Estimates, from a fitted model

compound | ML-estimated bulk modulus B [GPa]
aluminum indium oxide (Al₄In₂O₉) = 200
intermetallic Fe₀.₉₈Ni₀.₀₂ = 157
praseodymium potassium oxide (PrK₂O₃) = 55
molybdenum magnesium lead oxide (Mo₂MgPbO₆) (R3) = 137
TiZrInB = 117
potassium titanium oxide (K₂TiO₄) = 45.2
BaGaPO (P63mc) = 68
strontium europium tin sulfide (Sr₀.₆Eu₁.₄SnS₄) = 46.1